These calculated values have been blurred a little, so none is exact

Q: What does approximate HSE06 give for Ga on Si's site next to interstitial Mn in diamond cubic Si (space group Fd-3m)?
A: The binding energy for Ga_Si(-1) + Mn_i(+2) → Ga_Si–Mn_i(+1) is 1.07 eV.